Machine-learning estimates, not calculations

{"formula": "rutile GeO2", "case": "defect pair of a N atom occupying an O lattice site and interstitial Ni", "xc": "surrogate HSE", "complex binding energy for N_O (q = -1) + Ni_i (q = 0) → (N_O-Ni_i) (q = -1) (positive = bound) [eV]": 0.55}
{"formula": "baddeleyite (O2Zr)", "case": "defect pair of a Ti atom occupying a Zr lattice site and a W atom occupying a Zr lattice site", "xc": "estimated HSE", "complex binding energy for Ti_Zr (q = -1) + W_Zr (q = 0) → (Ti_Zr-W_Zr) (q = -1) (positive = bound) [eV]": 0.07}
{"formula": "diamond-cubic C", "case": "interstitial Ag diffusion, neutral charge state", "xc": "estimated r²SCAN", "migration barrier [eV]": 0.7}
{"formula": "wurtzite BeO", "case": "defect pair of a vacancy on the Be sublattice and interstitial Li", "xc": "ML-HSE", "complex binding energy for n-type limit, E_F = E_c (positive = bound) [eV]": 0.63}
{"formula": "baddeleyite-type HfO2", "case": "defect pair of a Sc atom occupying a Hf lattice site and a Ta atom occupying a Hf lattice site", "xc": "estimated HSE", "complex binding energy for Sc_Hf (q = -1) + Ta_Hf (q = -1) → (Sc_Hf-Ta_Hf) (q = -2) (positive = bound) [eV]": -0.15}
{"formula": "zincblende SeZn", "case": "defect pair of a B atom occupying a Zn lattice site and a Ga atom occupying a Zn lattice site", "xc": "surrogate HSE", "complex binding energy for B_Zn (q = -1) + Ga_Zn (q = +1) → (B_Zn-Ga_Zn) (q = 0) (positive = bound) [eV]": 0.64}
{"formula": "4H-SiC", "sg": "P63mc", "case": "Co on Si's site next to S on C's site", "xc": "ML-HSE", "complex binding energy for Co_Si (q = -2) + S_C (q = +1) → (Co_Si-S_C) (q = -1) (positive = bound) [eV]": 2.32}
{"formula": "wurtzite GaN", "sg": "P63mc", "case": "interstitial Be next to interstitial Li", "xc": "ML-estimated HSE", "remark": "shallow levels aren't counted", "(3+/+) level relative to the valence band maximum [eV]": 2.88}
{"formula": "Cu2O", "sg": "Pn-3m", "case": "Na on Cu's site next to interstitial Ni", "xc": "ML-HSE", "complex binding energy for neutral pair from neutral constituents (positive = bound) [eV]": 0.2}
{"formula": "α-Al2O3", "sg": "R-3c, no. 167", "case": "defect pair of a Hf atom occupying an Al lattice site and interstitial Co", "xc": "surrogate HSE", "remark": "shallow levels aren't counted", "(0/−) level relative to the valence band maximum [eV]": 6.98}
{"formula": "cubic GaSb", "case": "defect pair of a C atom occupying a Sb lattice site and an Y atom occupying a Ga lattice site", "xc": "estimated HSE", "complex binding energy for p-type limit, E_F = E_v (positive = bound) [eV]": 0.46}
{"formula": "diamond cubic Si", "sg": "Fd-3m", "case": "Pd on Si's site next to interstitial Cl", "xc": "ML-estimated HSE", "remark": "shallow levels aren't counted", "(0/−) level relative to the valence band maximum [eV]": 0.98}
{"formula": "zincblende SZn", "sg": "F-43m, no. 216", "case": "defect pair of a Hf atom occupying a Zn lattice site and interstitial Be", "xc": "ML-predicted HSE", "remark": "shallow levels aren't counted", "(2+/+) level relative to the valence band maximum [eV]": 2.49}
{"formula": "fcc Ni", "case": "vacancy-assisted diffusion of substitutional Se on Ni sites", "xc": "estimated r²SCAN", "migration barrier [eV]": 1.24}